Formula	Space group	Method	ΔH_f [eV atom⁻¹]
Ac3Sb5O12	I-43m	ML-r2SCAN	-2.37
Au₃Co₃Rh₂	P321	ML-r2SCAN	0.10
CaPdAu2Ge	Imm2	ML-r2SCAN	-0.55
TlPt₂Se₃	P3̄m1	ML-r2SCAN+rVV10	-0.48
ordered CsK₀.₅Na₀.₅Se	Ibam	ML-r2SCAN+rVV10	-1.33
AuCuPd2Ge2	P21/m	ML-r2SCAN	-0.22
Sr₉PdPb₂O₃	Pmc2₁	ML-r2SCAN+rVV10	-1.56
Y₆Pd₅Zn	Cmmm	ML-r2SCAN	-0.79
Hg3Tl4Mn	Im-3m	ML-r2SCAN	0.08
Mg₂ZnAs₂	P3m1	ML-r2SCAN+rVV10	-0.60
Y₂TiFe₆Os₃B₆	R3̄m	ML-PBEsol	-0.43
Cu₃Ti₂V₃O₁₀	P3̄m1	ML-HSE06	-2.25
Tl₁₂TePd₃	P31m	ML-r2SCAN	-0.15
EuCo₄Ni₂As₈P₂	P4/mmm	ML-r2SCAN	-0.39
Fr₂ReI₆	Fm3̄m	ML-r2SCAN+rVV10	-0.90
Th₂Ge₂SiTe	Amm2	ML-r2SCAN	-0.86
ZrCo₃Ag₆AsF₁₃	P1	ML-r2SCAN	-1.90
Fr₃Cu₂Br₈	R3̄m	ML-r2SCAN+U+rVV10	-1.11
Rh₄Zn₃Al	P4/mmm	ML-r2SCAN	-0.65
MgBe₄Ir₅	P4/mmm	ML-r2SCAN	-0.50
Zr2TiIr3BiSb2	I-4m2	ML-r2SCAN	-0.92
NbNi₄Be	R3m	ML-r2SCAN	-0.24
Be₃Al₁₂Zn₄Co₂Ni	Cmmm	ML-r2SCAN	-0.18
Ti3InRu4	P4/mmm	ML-r2SCAN	-0.63